Predictions of a model fitted to DFT for possibly hypothetical materials:

MgP2 (Immm) was studied in ML-r2SCAN+rVV10, where its E_form equals -0.3 eV/atom.

Na2AgAsS4 (P-1) was studied in ML-r²SCAN, where its E_form equals -0.7 eV/atom.

Within ML-r2SCAN+U, MnBe2NbPO8 (P-1) is found to have an E_form of -2.7 eV/atom.

ordered Ba0.5Sr0.5H2 (P4/nmm) was studied in ML-r²SCAN, where its E_form equals -0.6 eV/atom.

Within ML-r²SCAN, CaZnSnPb2 (I4mm) is found to have an E_form of -0.2 eV/atom.

CaCu2CdGeTe4 (R3m) was studied in ML-r2SCAN+rVV10, where its E_form equals -0.5 eV/atom.

Y5PdS4 (C2/m) was studied in ML-r²SCAN, where its E_form equals -2.0 eV/atom.

Within ML-r²SCAN, NaSi7 (Fm-3m) is found to have an E_form of 0.1 eV/atom.

Within ML-r2SCAN+rVV10, Ca8P5 (Amm2) is found to have an E_form of -1.3 eV/atom.

Within ML-r2SCAN+rVV10, Sn2SiO6 (P21212) is found to have an E_form of -2.2 eV/atom.

EuBe3Al6Ag2Te8 (P-1) was studied in ML-r2SCAN+rVV10, where its E_form equals -0.4 eV/atom.

Within ML-r2SCAN+rVV10, Ag3SbSe3 (P-3) is found to have an E_form of -0.2 eV/atom.